compound  space group  method  unscreened Drude plasma frequency ħω_p [eV]
AlIn6Ir  P4/mmm  ML-r²SCAN  6.1